Learned estimates of DFT results for materials that may not exist (not simulated directly)

Task: estimate the ML-r2SCAN+rVV10 result for K₉Rb₄Tl₄Cl₂₃ (space group P2₁).
Answer: hole mass 10.4 m_e

Task: estimate the ML-r2SCAN result for the LaCuGe₂(1 3 0) surface (space group Cmcm).
Answer: work function 3.73 eV

Q: What does ML-r2SCAN+rVV10 give for the Th₃Se₂ bilayer (remark: this method failed a lab check)?
A: The work of separation is 0.407 J/m².

Q: What does ML-r2SCAN+rVV10 give for Fd-3m NdPt2(110) on Pnma TiB(101), fit 4 (remark: this method failed a lab check)?
A: The work of separation is 4.01 J/m².

Q: What does ML-HSE06 with spin–orbit coupling give for Al0.3125Ga0.6875As/Al0.5Ga0.5As on Si0.125Ge0.875(001) (remark: this method failed a lab check)?
A: The electron barrier from the first layer into the second is 0.11 eV.

Q: What does ML-r2SCAN+rVV10 give for the TiAl(101)/Sc-terminated ScB₂(0001) interface (remark: this method failed a lab check)?
A: The work of separation is 3.12 J/m².

Task: estimate the ML-r2SCANh result for NdBi₂TiNbO₉ (space group C2).
Answer: static dielectric constant 54.0

Task: estimate the ML-r2SCAN with HSE06 band edges result for the WGe₂/AlN(0001̄) interface (remark: this method failed a lab check).
Answer: electron barrier 2.52 eV

Q: What does ML-HSE06 give for LaHfTaO6 (space group P-31c)?
A: The electronic permittivity is 3.90.

Task: estimate the ML-r2SCAN+rVV10 result for CsY₂V₂HgBr₁₂ (space group P312).
Answer: formation energy -1.58 eV/atom

Task: estimate the ML-r2SCAN with HSE06 band edges result for the TaGe₂/Ge(100) interface (remark: this method failed a lab check).
Answer: electron barrier 0.62 eV

Q: What does ML-r2SCAN give for the Sr₃Hf₂Zn₂Ir₃Rh₅(1 3 0) surface (space group C222₁)?
A: The work function is 3.46 eV.

Q: What does ML-r2SCAN+rVV10 give for the Cu₂RuO₅(0 0 1) surface (space group P4mm)?
A: The ionization potential is 6.33 eV.

Task: estimate the ML-r2SCAN result for Cu₃₅Ni₅Pt₈Au₁₆ (space group P3m1).
Answer: plasma frequency 4.75 eV

Task: estimate the ML-r2SCAN on a learned potential's paths result for Ni vacancy hopping in Ni₂C (space group P3̄m1) (path: the easiest).
Answer: migration barrier 1.03 eV

Q: What does ML-r2SCAN+rVV10 give for a X₁-La₂SiO₅(100)/monoclinic Lu₂WO₆(001) junction (remark: this method failed a lab check)?
A: The work of separation is 1.68 J/m².